Rough figures, taken from calculations and perturbed at random

## zinc-blende GaP, H at an interstitial site immediately neighbouring interstitial H
approximate HSE06 results
binding energy with the Fermi level at mid-gap: 1.72 eV

## monoclinic HfO2 (P21/c), S-on-O substitution and a single W atom replacing Hf side by side
approximate HSE06 results
remark: a level of S_O–W_Hf may be missing
binding energy (positive if they attract) (S_O(+2) + W_Hf(+2) → S_O–W_Hf(+4)): -0.53 eV

## tungstenite (WS2) (P63/mmc), vacancy of S next to a vacancy of W
approximate HSE06 results
complex binding energy, v_S(0) + v_W(-2) → v_S–v_W(-2): 1.71 eV

## diamond cubic Si (Fd-3m), 1NN complex of substitutional Te on the Si site with the N-on-Si substitution
approximate HSE06 results
binding energy for N_Si(0) + Te_Si(+1) → N_Si–Te_Si(+1): 2.51 eV

## h-BN (P63/mmc), complex of substitutional nitrogen on the boron sublattice and silicon in place of one boron atom
approximate HSE06 results
remark: the host may rearrange around N_B–Si_B(0)
neutral-state association energy: 0.7 eV

## fluorite CaF2, O on F's site next to a vacancy of F
approximate HSE06 results
pair binding energy at total charge +1: 0.38 eV

## CuAu-I ordered InGaAs2, Si on Ga's site next to a vacancy of As, an ordered alloy
approximate HSE06 results
neutral binding energy: -0.08 eV

## alpha-quartz SiO2 (P3221), C on the Si site paired with an extra, interstitial Cu atom
approximate HSE06 results
remark: the host may rearrange around C_Si–Cu_i(-1); C_Si–Cu_i can rearrange into a lower defect; the host may rearrange around Cu_i(-1)
fixed-charge binding energy (q = -1): 1.9 eV

## beta-Si3N4 (P63/m), nearest-neighbor pair of a vacancy on the N site and a B_Si substitution
approximate HSE06 results
equilibrium binding energy at the valence band's top: 3.08 eV

## wurtzite GaN, single Mg atom replacing Ga adjacent to an empty Ga lattice site
approximate HSE06 results
remark: Mg_Ga–v_Ga can rearrange into a lower defect
binding energy (positive if they attract) (Mg_Ga(-1) + v_Ga(-2) → Mg_Ga–v_Ga(-3)): -0.96 eV

## bixbyite In2O3 (Ia-3), complex of Si at an In site and an O_i interstitial
approximate HSE06 results
reaction energy gain for Si_In(+1) + O_i(+2) → Si_In–O_i(+3): 0.42 eV

## cuprite Cu2O, H interstitial and the H_i defect side by side
approximate HSE06 results
charge-conserving binding energy for H_i(0) + H_i(0) → H_i–H_i(0): 1.38 eV

## HfZrO4 (Pc), complex of substitutional Sr on the Hf sublattice and Ti substituting for Hf, an ordered alloy
approximate HSE06 results
binding energy for Sr_Hf(-2) + Ti_Hf(-2) → Sr_Hf–Ti_Hf(-4): -0.15 eV

## zinc-blende InP (F-43m), extra H atom between lattice sites immediately neighbouring Si on the In sublattice
approximate HSE06 results
binding energy (positive if they attract) (Fermi level at the valence band's top): 0.04 eV

## hafnon, HfSiO4, Al_Si-Ti_Hf pair
approximate HSE06 results
binding energy associated with Al_Si(0) + Ti_Hf(0) → Al_Si–Ti_Hf(0): -0.09 eV

## zinc-blende CdTe (F-43m), V_Te-V_Te pair
approximate HSE06 results
complex binding energy, v_Te(0) + v_Te(+2) → v_Te–v_Te(+2): 0.42 eV